Formula  Functional  Remark  Result
interface of Cd₀.₈₁₂₅Mg₀.₁₈₇₅Se with Al₀.₀₆₂₅Ga₀.₉₃₇₅Sb on a (001) InAs substrate  ML-HSE06+SOC  this method failed a lab check  barrier height for holes going from Cd₀.₈₁₂₅Mg₀.₁₈₇₅Se to Al₀.₀₆₂₅Ga₀.₉₃₇₅Sb -1.6 eV
interface of Si₀.₅Ge₀.₅ with AlAs on a (110) Si₀.₈₇₅Sn₀.₁₂₅ substrate  ML-HSE06+SOC  this method failed a lab check  barrier height for holes going from Si₀.₅Ge₀.₅ to AlAs 0.7 eV
Hg0.3125Mg0.6875S/Al0.6875Ga0.3125As on GaAs(001)  ML-HSE06+SOC  this method failed a lab check  barrier height for holes going from Hg₀.₃₁₂₅Mg₀.₆₈₇₅S to Al₀.₆₈₇₅Ga₀.₃₁₂₅As -1.4 eV
interface of AlAs₀.₁₈₇₅P₀.₈₁₂₅ with In₀.₉₃₇₅Ga₀.₀₆₂₅As₀.₈₁₂₅P₀.₁₈₇₅ on a (110) InP substrate  ML-HSE06+SOC  this method failed a lab check  barrier height for holes going from AlAs₀.₁₈₇₅P₀.₈₁₂₅ to In₀.₉₃₇₅Ga₀.₀₆₂₅As₀.₈₁₂₅P₀.₁₈₇₅ -0.6 eV
interface of In₀.₆₈₇₅Ga₀.₃₁₂₅As with GaAs₀.₈₇₅Sb₀.₁₂₅ on a (001) InP substrate  ML-HSE06+SOC  this method failed a lab check  barrier height for holes going from In₀.₆₈₇₅Ga₀.₃₁₂₅As to GaAs₀.₈₇₅Sb₀.₁₂₅ -0.2 eV
interface of Al₀.₇₅Ga₀.₂₅P with AlAs₀.₉₃₇₅P₀.₀₆₂₅ on a (001) GaAs substrate  ML-HSE06+SOC  this method failed a lab check  barrier height for holes going from Al₀.₇₅Ga₀.₂₅P to AlAs₀.₉₃₇₅P₀.₀₆₂₅ -0.2 eV
interface of In₀.₁₂₅Al₀.₈₇₅As with In₀.₈₁₂₅Al₀.₁₈₇₅As₀.₀₆₂₅P₀.₉₃₇₅ on a (001) In₀.₆₂₅Ga₀.₃₇₅As₀.₃₇₅P₀.₆₂₅ substrate  ML-HSE06+SOC  this method failed a lab check  barrier height for holes going from In₀.₁₂₅Al₀.₈₇₅As to In₀.₈₁₂₅Al₀.₁₈₇₅As₀.₀₆₂₅P₀.₉₃₇₅ 0.1 eV
interface of Zn₀.₁₈₇₅Mg₀.₈₁₂₅Se₀.₉₃₇₅Te₀.₀₆₂₅ with Zn₀.₆₂₅Cd₀.₃₇₅S₀.₅Se₀.₅ on a (001) GaAs substrate  ML-HSE06+SOC  this method failed a lab check  barrier height for holes going from Zn₀.₁₈₇₅Mg₀.₈₁₂₅Se₀.₉₃₇₅Te₀.₀₆₂₅ to Zn₀.₆₂₅Cd₀.₃₇₅S₀.₅Se₀.₅ -0.1 eV
In0.5Ga0.5Sb/In0.4375Al0.5625P0.4375Sb0.5625 on In0.375Al0.625Sb(001)  ML-HSE06+SOC  this method failed a lab check  barrier height for holes going from In₀.₅Ga₀.₅Sb to In₀.₄₃₇₅Al₀.₅₆₂₅P₀.₄₃₇₅Sb₀.₅₆₂₅ 0.4 eV
interface of Si₀.₂₁₈₇₅Ge₀.₇₈₁₂₅ with Si₀.₉₃₇₅Ge₀.₀₆₂₅ on a (110) Ge substrate  ML-HSE06+SOC  this method failed a lab check  barrier height for holes going from Si₀.₂₁₈₇₅Ge₀.₇₈₁₂₅ to Si₀.₉₃₇₅Ge₀.₀₆₂₅ 0.4 eV
interface of In₀.₃₁₂₅Ga₀.₆₈₇₅As with Al₀.₅Ga₀.₅As₀.₇₅Sb₀.₂₅ on a (001) InP substrate  ML-HSE06+SOC  this method failed a lab check  barrier height for holes going from In₀.₃₁₂₅Ga₀.₆₈₇₅As to Al₀.₅Ga₀.₅As₀.₇₅Sb₀.₂₅ 0.0 eV
interface of ZnS₀.₃₇₅Te₀.₆₂₅ with In₀.₀₆₂₅Al₀.₉₃₇₅As on a (001) InP substrate  ML-HSE06+SOC  this method failed a lab check  barrier height for holes going from ZnS₀.₃₇₅Te₀.₆₂₅ to In₀.₀₆₂₅Al₀.₉₃₇₅As 0.0 eV